Estimates, from a fitted model

Columns: ML-estimated band gap energy [eV]; ML-estimated volume modulus [GPa]; ML-estimated energy of formation [eV/atom]; ML-estimated volume per atom [Å^3]; ML-estimated thermal conductivity k [W m⁻¹ K⁻¹]
RbTbMgSe3 = 2.80 29.4 -1.80 29.2 1.3
Gd2Ti1.64Ge0.36S2O5 = 1.95 127 -3.06 14.86 2.0
KLaSnS4 = 2.73 24.7 -1.48 27.7 1.1
Cu$_{2}$Rb$_{2}$S$_{4}$Ta = 2.66 27.8 -1.09 24.3 1.2
Sb1.96Ta0.04O3 = 3.11 30.6 -1.49 16.69 2.0
RbHg4Al5S12 = 2.76 34.4 -0.97 23.7 0.78
AgBr$_{6}$K$_{2}$Sb = 2.23 20.1 -1.16 33.6 0.39
As$_{4}$Li$_{8}$Ti = 0.96 35.5 -0.81 17.26 2.6
ZnSn$_{0.3}$Ge$_{0.7}$P$_{2}$ = 1.87 76 -0.27 20.8 12
Cl$_{2}$O$_{6}$Pd = 2.38 15.4 -0.19 14.70 3.1
Fe4Br3FO4 = 2.25 37.1 -1.44 17.08 6.1
Cd0.95Sr0.05O = 2.65 141 -1.40 13.37 4.5
AgAsZn = 0.43 75 -0.13 18.55 1.6
Sr$_{1.88}$Ca$_{0.12}$Sb = 0.52 34.9 -1.00 36.3 1.0
BaCs$_{2}$Nb$_{2}$Se$_{11}$ = 1.51 17.7 -0.99 31.4 0.52
Cu$_{6}$O$_{8}$Pd = 1.17 135 -0.72 10.89 3.3